MgRu5Si4 (space group P4/mmm, No. 123) by ML-r²SCAN → maximum ρλ over the transport axes 27.7 ×10⁻¹⁶ Ω m²
ScBO3 (space group P21/m, No. 11), H_i defect, in the growth that favours it most by ML-r²SCAN with HSE06 band edges (remark: further charges may be stable) → defect formation energy at the valence band maximum (q = +1) -1.78 eV